ML-r2SCAN predicts that La3InSiTe7 (space group P6_3) has a highest electromechanical coupling k² in the thickness-shear mode of 5.8 %.
ML-r2SCAN+rVV10 and r2SCAN gives Ag4TiTe4 (space group I-42m) a highest electromechanical coupling k² in the thickness-shear mode of 4.2 %.
ML-r2SCAN predicts that K3TiAu3I12O38 (space group C2) has a highest electromechanical coupling k² in the thickness-shear mode of 6.3 %.
ML-r2SCAN+rVV10 and r2SCAN gives Na2InGaTe2Se2 (space group C2) a highest electromechanical coupling k² in the thickness-shear mode of 10.8 %.
ML-r2SCAN predicts that Li2AlBO4 (space group I-4) has a highest electromechanical coupling k² in the thickness-shear mode of 5.5 %.
ML-r2SCAN+rVV10 and r2SCAN predicts that Er6Hf2CrS14 (space group P-4) has a highest electromechanical coupling k² in the thickness-shear mode of 3.7 %.
ML-r2SCAN gives K3LiP2O7 (space group C2221) a highest electromechanical coupling k² in the thickness-shear mode of 0.5 %.
ML-r2SCAN+U+rVV10 and HSE06 predicts that Zn3VSe4 (space group P-43m) has a highest electromechanical coupling k² in the thickness-shear mode of 0.2 %.
ML-r2SCAN+U and HSE06 predicts that SrBi3Fe3TiS12 (space group R3) has a highest electromechanical coupling k² in the thickness-shear mode of 8.0 %.
ML-r2SCAN gives LaZrF7 (space group P21) a highest electromechanical coupling k² in the thickness-shear mode of 0.9 %.
ML-r2SCAN predicts that Al3GaP4 (space group P-43m) has a highest electromechanical coupling k² in the thickness-shear mode of 0.0 %.
ML-r2SCAN predicts that LiGa5S8 (space group P-42m) has a highest electromechanical coupling k² in the thickness-shear mode of 0.9 %.
ML-r2SCAN+U and HSE06 predicts that LuTi2VGa2O8 (space group Pm) has a highest electromechanical coupling k² in the thickness-shear mode of 1.5 %.
ML-r2SCAN and PBEsol+U gives Be2RuO4 (space group P4_122) a highest electromechanical coupling k² in the thickness-shear mode of 0.0 %.
ML-r2SCAN gives PrBi3V4O16 (space group C222) a highest electromechanical coupling k² in the thickness-shear mode of 0.2 %.
ML-r2SCAN gives SrB2O3F2 (space group P31m) a highest electromechanical coupling k² in the thickness-shear mode of 5.1 %.
ML-r2SCAN gives Na2InAlS4 (space group I-4) a highest electromechanical coupling k² in the thickness-shear mode of 19.9 %.
ML-r2SCAN+U and HSE06 predicts that Ca2W3O8 (space group P63mc) has a highest electromechanical coupling k² in the thickness-shear mode of 3.9 %.
ML-r2SCAN predicts that Ca2AcGd2MgB3O12 (space group P1) has a highest electromechanical coupling k² in the thickness-shear mode of 2.1 %.
ML-r2SCAN predicts that MgInON (space group Pm) has a highest electromechanical coupling k² in the thickness-shear mode of 11.2 %.
ML-r2SCAN predicts that Mg2ScSbO6 (space group R3) has a highest electromechanical coupling k² in the thickness-shear mode of 1.2 %.
ML-r2SCAN+U and PBEsol+U predicts that Ba5Te2O10 (space group Cc) has a highest electromechanical coupling k² in the thickness-shear mode of 3.7 %.
ML-r2SCAN gives YSb3V4O16 (space group C222) a highest electromechanical coupling k² in the thickness-shear mode of 0.4 %.
ML-r2SCAN predicts that RbCa2TlC3O9 (space group Pm) has a highest electromechanical coupling k² in the thickness-shear mode of 1.2 %.
ML-r2SCAN+rVV10 and r2SCAN predicts that CaZnSn2As4 (space group I-4) has a highest electromechanical coupling k² in the thickness-shear mode of 6.1 %.
ML-r2SCAN+rVV10 and r2SCAN gives Pa6Nb3Pd2PtI21 (space group P32) a highest electromechanical coupling k² in the thickness-shear mode of 1.1 %.
ML-r2SCAN predicts that Sc23MoSe24S24 (space group P1) has a highest electromechanical coupling k² in the thickness-shear mode of 1.4 %.
ML-r2SCAN predicts that Ca3Ru2PtO9 (space group R3c) has a highest electromechanical coupling k² in the thickness-shear mode of 2.6 %.
ML-r2SCAN gives Cs3AsS3 (space group P2_13) a highest electromechanical coupling k² in the thickness-shear mode of 0.3 %.
ML-r2SCAN+rVV10 and r2SCAN predicts that Ag2SnSe2S (space group Cmc2_1) has a highest electromechanical coupling k² in the thickness-shear mode of 2.4 %.
ML-r2SCAN+U and HSE06 predicts that MgMn3N6 (space group R3) has a highest electromechanical coupling k² in the thickness-shear mode of 1.0 %.